Rough figures, taken from calculations and perturbed at random

{"formula": "monoclinic HfO2", "case": "interstitial Cu and Al on the Hf sublattice side by side", "xc": "approximate HSE06", "+3/+2 level, VBM-referenced [eV]": 0.37}